Rough figures, taken from calculations and perturbed at random.

Turning to Cu2WS4 on MoSi2N4, the approximate r2SCAN+rVV10 with HSE06 band edges electron barrier from the lower sheet into the upper amounts to -0.42 eV.
The approximate r²SCAN number for the transition level above valence band (0/-2) of Mg on Al's site next to Sr on La's site in rhombohedral LaAlO3 (R-3c) is about -0.68 eV.
Property: lowest energy found relative to the nearest pair (charge -1, 3.87 Å apart); system: an Al–N defect pair (Al_Sc–N_O) in cubic Sc2O3; approximate r²SCAN value: -0.34 eV.
The electron barrier from the first layer into the second that approximate dielectric-dependent hybrid + spin-orbit coupling assigns to the β-(AlxGa1−x)2O3 (x = 0.25)/β-AlGaO3 heterojunction on β-Al0.5Ga1.5O3(−201) is 0.48 eV.
Result for a vacancy–H defect pair (Va_O–H_i) in ZrSiO4 (I4_1/amd) (remark: the atom fills the vacancy), approximate r²SCAN level, binding energy (positive if they attract) (v_O(0) + H_i(+1) → v_O–H_i(+1)): 2.4 eV.
For O on S's site next to Ti on Mo's site in 2H-MoS2 (P63/mmc), the approximate r²SCAN lowest energy found relative to the nearest pair (charge -2, 4.61 Å apart) is 0.09 eV.
The approximate r²SCAN value of the upper bound on the migration barrier (in all three dimensions) for diffusion of the F_O-Va_O complex in wurtzite ZnO (P6_3mc, q=+1) is about 3.0 eV.
Estimated binding energy (positive if they attract) (P_Si(-1) + v_O(-2) → P_Si–v_O(-3)) for a P–vacancy defect pair (P_Si–Va_O) in zircon-type ZrSiO4 (approximate HSE): 1.68 eV.
